Surrogate-model predictions

ML-r2SCAN predicts that diffusion of Ti-site P via Ti vacancies in rocksalt titanium nitride has a migration barrier of 3.44 eV.
estimated HSE06 gives a pair made of Cd substituting for Sc and Si substituting for O in cubic scandium oxide in Ia-3, #206 a binding energy of the complex (> 0 is attractive) for neutral defects of 3.04 eV.
ML-r2SCAN gives Fe migration by the interstitial mechanism in Ge in Fd-3m (diamond-cubic, charge +2) a migration barrier of 0.49 eV.
ML-estimated HSE06 gives a pair made of Ag substituting for Al and Mg substituting for Al in B3 aluminum arsenide a binding energy of the complex (> 0 is attractive) for (Ag_{Al}-Mg_{Al})′ formed from Ag_{Al}× + Mg_{Al}′ of 0.12 eV.
ML-HSE06 predicts that a pair made of Mo substituting for Al and Cu at an interstitial site in alpha-alumina in R-3c, #167 (remark: shallow levels aren't counted) has a trap level Et − Ev (+1/0) of 5.5 eV.
estimated HSE06 gives a pair made of Cd substituting for In and I substituting for O in c-indium oxide a binding energy of the complex (> 0 is attractive) for Fermi energy at mid-gap of 0.89 eV.
ML-r2SCAN gives migration of the Ru interstitial in diamond-cubic silicon (charge state +2) a migration barrier of 1.24 eV.
ML-predicted HSE06 gives a pair made of N substituting for O and Sb substituting for Zn in wurtzite zinc oxide (remark: shallow levels aren't counted) a trap level Et − Ev (+2/+1) of 2.13 eV.
ML-predicted r2SCAN predicts that migration of the Bi interstitial in rocksalt magnesium oxide (charge state +5) has a migration barrier of 4.03 eV.
estimated HSE06 gives W on Sn's site next to interstitial C in rutile SnO2 in P42/mnm a binding energy of the complex (> 0 is attractive) for (W_{Sn}-C_{i})•••••• formed from W_{Sn}•• + C_{i}•••• of -2.67 eV.
estimated HSE06 predicts that a pair made of Be substituting for Ga and Y substituting for Ga in zincblende gallium arsenide has a binding energy of the complex (> 0 is attractive) for (Be_{Ga}-Y_{Ga})′ formed from Be_{Ga}′ + Y_{Ga}× of 0.13 eV.
ML-predicted HSE06 gives a pair made of Ti substituting for Ga and Zn substituting for Ga in cubic gallium phosphide a binding energy of the complex (> 0 is attractive) for (Ti_{Ga}-Zn_{Ga})× formed from Ti_{Ga}• + Zn_{Ga}′ of 0.42 eV.